Surrogate-model predictions

Sb (0001)/WSi₂ (001) by surrogate r2SCAN+rVV10 (remark: this method has passed no lab check, and failed one on pairs that react) -> W_sep 1.11 J m⁻²
P6̄2m TaN (101̄0) with a P4/mmm CuAu (101) overlayer by surrogate r2SCAN+rVV10 -> W_sep 2.94 J m⁻²
R3̄m Ba₃V₂O₈ (011̄2) with an Amm2 KNbO₃ (010) overlayer by surrogate r2SCAN+rVV10 -> W_sep 1.07 J m⁻²
Pm3̄m RuAl (100) with a Pa3̄ PdAs₂ (100) overlayer by surrogate r2SCAN+rVV10 -> W_sep 4.26 J m⁻²
I4/m Ti₄O₅ (001) with a P6₃/mmc NiSb (0001) overlayer by surrogate r2SCAN+rVV10 -> W_sep 2.35 J m⁻²
P4/mmm PdHg (111) with a Cmcm Y₃Ge₄ (001) overlayer by surrogate r2SCAN+rVV10 -> W_sep 2.62 J m⁻²
Pnnm OsSb₂ (101) with a P2₁3 RuGe (100) overlayer by surrogate r2SCAN+rVV10 -> W_sep 2.67 J m⁻²
P6₃/mmc MoSe₂ (0001) with a R3̄ CaSnO₃ (0001) overlayer by surrogate r2SCAN+rVV10 -> W_sep 0.44 J m⁻²
Fd3̄m SrPd₂ (100) with an Immm V₃B₄ (001) overlayer by surrogate r2SCAN+rVV10 -> W_sep 3.06 J m⁻²
I4₁md NbAs (001) with a P6/mmm MgB₂ (101̄0) overlayer by surrogate r2SCAN+rVV10 -> W_sep 5.08 J m⁻²
F4̄3m ScAuSn (110) with a Fm3̄m K₂Pt (111) overlayer by surrogate r2SCAN+rVV10 -> W_sep 1.32 J m⁻²
I4/mmm WSi₂ (101) with a Fdd2 Y₃Ge₅ (001) overlayer by surrogate r2SCAN+rVV10 -> W_sep 2.16 J m⁻²
P63/mmc LiNbO2(0001) on R-3c InF3(01-12) by surrogate r2SCAN+rVV10 -> W_sep 1.09 J m⁻²
P6₃/mmc BN (0001) with an Imma BaAg₂ (011) overlayer by surrogate r2SCAN+rVV10 (remark: this method failed a lab check: work of separation) -> W_sep 0.42 J m⁻²
P6₃/mmc Pt₂B (0001) with a P6₃/mmc Ru (101̄0) overlayer by surrogate r2SCAN+rVV10 -> W_sep 4.32 J m⁻²
Fm3̄m Rb₂PbCl₆ (111) with a Pm3̄n Nb₃Sn (111) overlayer by surrogate r2SCAN+rVV10 (remark: this method failed a lab check: work of separation) -> W_sep 2.43 J m⁻²
Fm3̄m Au (111) with a Pm3̄m LuMg (100) overlayer by surrogate r2SCAN+rVV10 -> W_sep 3.92 J m⁻²
I4/mmm La₂BiO₂ (103) with a P6₃/mmc VP (101̄0) overlayer by surrogate r2SCAN+rVV10 -> W_sep 1.01 J m⁻²
R3̄c IrF₃ (011̄2) with a C2/c Ta₂O₅ (100) overlayer by surrogate r2SCAN+rVV10 -> W_sep 1.37 J m⁻²
Pm3̄m CsCl (110) with an Im3̄m Li (110) overlayer by surrogate r2SCAN+rVV10 (remark: this method failed a lab check: work of separation) -> W_sep 0.35 J m⁻²
Pmmn Cu3Al(100) on P42/mnm GeO2(100) by surrogate r2SCAN+rVV10 (remark: this method failed a lab check: work of separation) -> W_sep 1.25 J m⁻²
P4/nmm LaCuOS (001) with a Pm3̄m NiAl (110) overlayer by surrogate r2SCAN+rVV10 (remark: this method failed a lab check: work of separation) -> W_sep 1.71 J m⁻²
Pmn2₁ Cu₂ZnSiS₄ (010) with a P3̄m1 Ta₂C (011̄1) overlayer by surrogate r2SCAN+rVV10 (remark: this method failed a lab check: work of separation) -> W_sep 1.57 J m⁻²
P6₃/mmc Re (101̄0) with a R3̄m B₁₃C₂ (011̄5) overlayer by surrogate r2SCAN+rVV10 -> W_sep 5.36 J m⁻²
Pnnm RuP2(101) on Pbca PdSe2(001) by surrogate r2SCAN+rVV10 -> W_sep 1.22 J m⁻²
Fm-3m Pt(110) on Pn-3m Ag2O(100) by surrogate r2SCAN+rVV10 (remark: this method failed a lab check: work of separation) -> W_sep 2.81 J m⁻²
Cmcm CsCuO (100) with a Pnna GeAsSe (001) overlayer by surrogate r2SCAN+rVV10 -> W_sep 0.47 J m⁻²
R3̄m KHoS₂ (101̄4) with a Pm3̄m YPt₃ (110) overlayer by surrogate r2SCAN+rVV10 (remark: this method failed a lab check: work of separation) -> W_sep 1.85 J m⁻²
Fd3̄m HfW₂ (100) with a P6/mmm NbAu₂ (112̄0) overlayer by surrogate r2SCAN+rVV10 -> W_sep 4.91 J m⁻²
Pt (001)/V₂C (110) by surrogate r2SCAN+rVV10 (remark: this method has passed no lab check, and failed one on pairs that react) -> W_sep 5.3 J m⁻²
F4̄3m InAs (110) with a Pnma NdRhO₃ (100) overlayer by surrogate r2SCAN+rVV10 -> W_sep 1.29 J m⁻²
P3̄m1 SrMg₂As₂ (101̄1) with an I4₁/a SrWO₄ (101) overlayer by surrogate r2SCAN+rVV10 -> W_sep 0.63 J m⁻²